Machine-learning estimates, not calculations

| Crystal | Space group | System | Functional | Remark | Result |
|---|---|---|---|---|---|
| zinc-blende GaP | F-43m | 1NN complex of O occupying one P site with the Be_i defect | ML-estimated HSE06 | shallow levels aren't counted | +3/+1 level, VBM-referenced 0.09 eV |
| wurtzite ZnO | - | substitutional silver on the zinc sublattice next to a missing oxygen atom | ML-HSE06 | shallow levels aren't counted | energy of the +1/-1 transition above the valence band top 2.01 eV |
| bulk 2H-MoS2 | - | P on interstitial sites, q = +1 | ML-predicted r2SCAN | - | kinetic barrier to long-range diffusion 0.89 eV |
| HfSiO4 | I41/amd | one Cl atom in an interstitial position in the first coordination shell of interstitial N | estimated HSE06 | shallow levels aren't counted | transition level above valence band (0/-1) 4.23 eV |
| rhombohedral LaAlO3 | R-3c | Re on La's site next to interstitial Cr | ML-HSE06 | shallow levels aren't counted | +2/+1 thermodynamic level (from VBM) 3.26 eV |
| Si2N2O | Cmc21 | Y_Si substitutional defect directly beside a single Al atom replacing Si | surrogate HSE06 | - | binding energy with the Fermi level at the valence band's top 0.63 eV |
| α-GaN | - | nearest-neighbour configuration of Ta occupying one Ga site and the Li-on-Ga substitution | estimated HSE06 | - | binding energy for Li_Ga(-2) + Ta_Ga(+2) → Li_Ga–Ta_Ga(0) 2.18 eV |
| rock-salt MgO | - | boron at a magnesium site paired with a Se_O substitution | surrogate HSE06 | shallow levels aren't counted | transition level below conduction band (0/-1) 0.59 eV |
| β-Si3N4 | - | Ge_Si substitutional defect with Sn occupying one Si site as its nearest neighbour | estimated HSE06 | - | neutral binding energy -0.09 eV |
| bixbyite In2O3 | Ia-3 | nearest-neighbour pair of an interstitial Be atom and P occupying one In site | ML-predicted HSE06 | - | binding energy for all-neutral constituents 1.29 eV |
| cubic diamond (C) | - | Si at a site normally held by C directly beside Re occupying one C site | surrogate HSE06 | - | pair binding energy (Re_C(-1) + Si_C(0) → Re_C–Si_C(-1)) -0.15 eV |
| GeO2 | - | Bi atom at an interstitial site carrying total charge +3, α-quartz | ML-predicted r2SCAN | - | kinetic barrier to long-range diffusion 0.96 eV |
| alpha-Al2O3 | R-3c | nearest-neighbor pair of interstitial Be and Y at an Al site | surrogate HSE06 | - | binding energy evaluated at the valence band's top -0.17 eV |
| InGaZnO4 | P2/m | Ag in place of one In atom paired with a N atom occupying an O site, an ordered alloy | surrogate HSE06 | shallow levels aren't counted | transition level for +3/+2 relative to the VBM 0.99 eV |
| zinc-blende ZnSe | - | 0 state of S_Se with a neighbouring V_Se | ML-r2SCAN | - | migration energy 2.2 eV |
| alpha-quartz SiO2 | P3221 | Al_Si-Li_i complex | surrogate HSE06 | - | binding energy associated with Al_Si(-1) + Li_i(+1) → Al_Si–Li_i(0) 1.28 eV |
| silicon | - | Pd on Si's site next to Te on Si's site | surrogate HSE06 | shallow levels aren't counted | +2/+1 thermodynamic level (from VBM) 0.25 eV |
| 4H-carborundum | - | complex of a H interstitial and a vanadium interstitial | ML-predicted hybrid DFT (HSE06) | shallow levels aren't counted | transition level above valence band (+1/0) 2.09 eV |
| antiferrodistortive SrTiO3 | - | complex of a Ca_Ti substitution and a copper atom at an interstitial site | estimated HSE06 | - | binding energy with the Fermi level at the host's own trapped hole's level 0.12 eV |
| zinc-blende InP | - | nearest-neighbour pair of the Cd_In substitutional defect and the Y-on-In substitution | surrogate HSE06 | - | binding energy for E_F pinned at the valence band's top 0.01 eV |
| A-La2O3 | - | one B atom in place of a host La atom in the first coordination shell of the Se_O substitutional defect | ML-estimated HSE06 | shallow levels aren't counted | transition level below conduction band (0/-2) 0.66 eV |
| zinc-blende BAs | - | Al on B's site next to a vacancy of As | estimated HSE06 | - | binding energy (attraction positive) for Al_B(0) + v_As(+1) → Al_B–v_As(+1) 1.28 eV |
| diamond-cubic Ge | Fd-3m | Hf on Ge's site next to Te on Ge's site | estimated HSE06 | - | binding energy (attraction positive) for Hf_Ge(0) + Te_Ge(+2) → Hf_Ge–Te_Ge(+2) 0.28 eV |
| HfO2 | Pca21 | nearest-neighbor pair of rhenium substituting for hafnium and fluorine substituting for oxygen | ML-estimated HSE06 | - | binding energy (positive if they attract) (F_O(+1) + Re_Hf(-2) → F_O–Re_Hf(-1)) 0.57 eV |
| HfZrO4 | Pc | one Re atom in place of a host Hf atom in the first coordination shell of Li substituting for Hf, an ordered alloy | ML-HSE06 | - | complex binding energy with E_F at mid-gap 1.27 eV |
| h-BN | P63/mmc | Hf on B's site next to interstitial H | ML-predicted HSE06 | - | binding energy for all-neutral constituents 4.37 eV |
| monoclinic Ga2O3 | - | B atom occupying a Ga site paired with Mg replacing a Ga atom | surrogate HSE06 | shallow levels aren't counted | E_C − ε(+1/0) 3.55 eV |
| zinc-blende GaAs | F-43m | single Ag atom replacing Ga and Sn occupying one Ga site on neighbouring sites | estimated HSE06 | shallow levels aren't counted | transition level for +1/0 relative to the VBM 0 eV |
| w-AlN | - | nearest-neighbor pair of a N_i interstitial and an extra, interstitial H atom | ML-estimated HSE06 | shallow levels aren't counted | -2/-4 level, VBM-referenced 5.58 eV |
| alpha-SnO | P4/nmm | B on Sn's site next to Mg on Sn's site | ML-estimated HSE06 | shallow levels aren't counted | energy of the +1/-1 transition above the valence band top 0.26 eV |
| zinc-blende SiGe | - | extra, interstitial Ni atom beside an O_Ge substitution, an ordered alloy | ML-HSE06 | - | binding energy for O_Ge(0) + Ni_i(0) → O_Ge–Ni_i(0) 0.98 eV |
| bixbyite Y2O3 | - | Si_Y-Ti_Y pair | ML-estimated HSE06 | - | neutral binding energy 0.91 eV |